Surrogate-model predictions

Q: What does ML-DFT-HSE06 give for a hydrogen–silicon defect pair (H_{i}–Si_{O}) in monoclinic hafnium dioxide in P21/c (remark: shallow levels aren't counted)?
A: The charge-state transition level (+5/+3) referenced to the VBM is 2.2 eV.

Q: What does ML-DFT-HSE06 give for a complex of vanadium at an interstitial site and zirconium substituting for aluminum in α-aluminium oxide (remark: shallow levels aren't counted)?
A: The charge-state transition level (+1/0) referenced to the VBM is 5.85 eV.

Q: What does ML-estimated DFT-HSE06 give for a beryllium–vacancy defect pair (Be_{i}–Va_{O}) in alpha-quartz silicon dioxide (remark: shallow levels aren't counted)?
A: The charge-state transition level (+4/+2) referenced to the VBM is 1 eV.